crystal	symmetry	system	theory	remark	ionization potential [eV]
RbHoZnTe3	P-1	(001) surface, from the bulk band edges	ML-r2SCAN+rVV10	4f levels left out	4.07
Ga2Ge2O7	P21/c, monoclinic	(100) slab, from the bulk band edges	ML-r²SCAN	-	9.01
C21H14BrFO2S	P-1, triclinic	(001) slab, from the bulk band edges	ML-HSE	-	5.86
PdGeF6	R-3, rhombohedral	(01-12) slab, from the bulk band edges	ML-HSE	-	10.26
Tb2OSe2	P4/nmm, tetragonal	(100) slab, from the bulk band edges	ML-r2SCAN+rVV10	4f levels left out	4.92
LaZr2F11	Ibam, orthorhombic	(010) slab, from the bulk band edges	ML-HSE	-	11.73
HfGe2Te6	C2/c	(100) surface, from the bulk band edges	ML-r²SCAN	-	4.99
Ca2YVO6	Cmc21	(130) surface, from the bulk band edges	ML-r²SCAN	-	5.67
BeHg3Se4	I-42m, tetragonal	(102) slab, from the bulk band edges	ML-r2SCAN+rVV10	-	5.62
Cu3NbO4	I23, cubic	(100) slab, from the bulk band edges	ML-r²SCAN	-	5.00
K4Ti9O20	C2, monoclinic	(100) slab, from the bulk band edges	ML-r2SCAN+U	-	5.46
La2Al4O9	Pbam, orthorhombic	(001) slab, from the bulk band edges	ML-HSE	-	6.65
BaV8Co2GeO15	P-1, triclinic	(-112) slab, from the bulk band edges	ML-r2SCAN+U	-	3.65
NiAgF6	R-3, rhombohedral	(01-12) slab, from the bulk band edges	ML-HSE	-	10.15
K2La4Cu4Se9	C2/m, monoclinic	(11-2) slab, from the bulk band edges	ML-HSE	-	4.84
CuAlGeSe4	I-4, tetragonal	(110) slab, from the bulk band edges	ML-r²SCAN	-	5.89
CaMnSi2O6	C2/c	(11-1) surface, from the bulk band edges	ML-r2SCAN+U	-	4.87
Rb2SrPuO6	Fm-3m	(100) surface, from the bulk band edges	ML-r²SCAN	-	4.16
Bi3YO6	R-3	(10-11) surface, from the bulk band edges	ML-HSE	-	5.46
Ni2WO4(O2)	Pbcn	(100) surface, from the bulk band edges	ML-r2SCAN+U	-	6.80
BiSb3S6	P21/m, monoclinic	(10-1) slab, from the bulk band edges	ML-HSE	-	5.62
strontium orthogermanate	Fddd, orthorhombic	(010) slab, from the bulk band edges	ML-HSE	-	7.16
magnesium metagermanate	C2/c, monoclinic	(001) slab, from the bulk band edges	ML-HSE	-	8.05
Ca5BaO6	C2/m, monoclinic	(101) slab, from the bulk band edges	ML-r2SCAN+U	-	3.94